# Estimates from a network trained on simulations for real and hypothetical materials

ML-r2SCAN predicts that hexagonal GaV4C3 (P6_3/mmc, No. 194) has an ε2^inter(1 eV) of 33.6.
ML-r2SCAN gives Ti5Rh4In (P4/mmm) a crystal binding energy relative to isolated atoms of 5.41 eV/atom.